1. interface between amorphous Al0.7Ga0.3O1.5 and Ge: ML-r²SCAN with hybrid band edges (remark: a learned potential made the glass; this method failed a lab check) electron barrier height 1.8 eV
2. interface between amorphous In2Si2O7 and Si: ML-r²SCAN with hybrid band edges (remark: a learned potential made the glass; this method failed a lab check) electron barrier height -0.1 eV